Values estimated by a neural network for known or invented materials (not calculations)

## FeS4Pd (Cmmm)
ML-DFT-r2SCAN results
spin polarization P of the electric current: 15 %

## Ti9Mn3In2Pt9 (Fddd)
ML-DFT-r2SCAN results
spin polarization P of the electric current: 2 %